# Predictions of a model fitted to DFT for materials that may not exist (not first-principles results)

crystal	functional	remark	ΔVt [V]
amorphous SiO2/HfO2 with a mixed-oxide dipole layer (50% Ag, 50% Ra)	ML-r²SCAN	a learned potential made the glass; this method failed a lab check; the HfO2 is largely crystalline	-1.214